# ML estimates for materials that may not exist

## Ga4GeAs2Se [I-42m, #121]
ML-r2SCAN+rVV10 and r2SCAN results
highest polar LO phonon frequency: 293 cm-1

## monoclinic bismuth chromite
ML-r2SCAN+U and HSE06 results
highest polar LO phonon frequency: 686 cm-1

## zinc tetrafluoroberyllate [C2, #5]
ML-r2SCAN+rVV10 and r2SCAN results
highest polar LO phonon frequency: 980 cm-1

## IrCuLaO6 [P-31c, #163]
ML-r2SCAN and HSE06 results
highest polar LO phonon frequency: 687 cm-1

## InO3 [C2]
ML-r2SCAN+rVV10 and r2SCAN results
highest polar LO phonon frequency: 1108 cm-1

## AlRhS3 [Pnma, #62]
ML-r2SCAN and r2SCAN+rVV10 results
highest polar LO phonon frequency: 490 cm-1

## HfSnS3 [Pnma]
ML-r2SCAN+rVV10 and r2SCAN results
highest polar LO phonon frequency: 341 cm-1

## ZnGeSbP [I212121]
ML-r2SCAN results
highest polar LO phonon frequency: 345 cm-1

## ZnAgKCl4 [P2_1/m, #11]
ML-r2SCAN+rVV10 and r2SCAN results
highest polar LO phonon frequency: 321 cm-1

## Ra2AgPd2Au3Se6S2 [P1]
ML-r2SCAN+rVV10 and r2SCAN results
highest polar LO phonon frequency: 366 cm-1

## BiHoNaClO4 [P312, #149]
ML-r2SCAN results
highest polar LO phonon frequency: 641 cm-1

## BeCd2Te3 [Cc, #9]
ML-r2SCAN and r2SCAN+rVV10 results
highest polar LO phonon frequency: 435 cm-1